At the ML-DFT (r2SCAN) level, Sr2Nb4Tl2Ga5PdS18 (P21) shows a bulk modulus B of 37.0 GPa.
According to ML-DFT (r2SCAN), amorphous SiLaAlOx (Si:La:Al = 75:15:10) (remark: a learned potential made the glass) has a ΔE_form of -3.06 eV atom⁻¹.
At the ML-r2SCAN+rVV10 level, Ba3Ti2O7(001) [I4/mmm] covered by half-Heusler LiZnN(110) (remark: this method failed a lab check) shows a work of separation per unit area of 1.10 J/m2.
At the ML-DFT (r2SCAN) level, a neutral O-site vacancy in Mg3Mn3Zn9Te2O16 (Fmm2) (O-rich) shows a ΔEf of 3.83 eV.
At the ML-r2SCAN+rVV10 level, monolayer HfSe2 on HfSiS shows an unrelaxed work of separation W_sep of 0.27 J/m2.
At the ML-DFT (r2SCAN) level, Ta7Nb8PtC16 (P-1) shows a bulk modulus B of 311 GPa.
According to ML-DFT (r2SCAN), YWSi6 (P4/mmm) has a predicted band gap of 0.00 eV.
At the ML-r2SCAN with HSE06 band edges level, Rh3Te2/ZnO(0001) (remark: this method failed a lab check) shows a barrier height ΦBn of -0.54 eV.
According to ML-DFT (r2SCAN), the (11-20) yttrium fluoride surface (P-3c1) has a surface formation energy of 0.72 J/m2.
According to ML-DFT (r2SCAN), the (20-21) AgPt2Au3 surface (P6/mmm) has a surface formation energy of 1.21 J/m2.
According to ML-r2SCAN+D3, glassy Si14As18Se18S50 (remark: a learned potential made the glass) has a predicted electronic band gap ignoring tail states of 2.26 eV.
At the ML-DFT (r2SCAN) level, Ga2Al3BiSb3As (P1) shows an E_form of -0.23 eV atom⁻¹.
At the ML-DFT (r2SCAN) level, DyPd7Au4 (P-1) shows an E_form of -0.38 eV atom⁻¹.
According to ML-r2SCAN+rVV10, Ac3GeTe2 (I4/mmm) has a modulus of elasticity in shear of 29.4 GPa.
At the ML-r2SCAN+rVV10 level, BaSr4BiTe3 (Pmmn) shows an E_form of -1.67 eV atom⁻¹.
At the ML-DFT (r2SCAN) level, RbTaWO6 (Pnma) shows an electron effective mass of 1.27 m_0.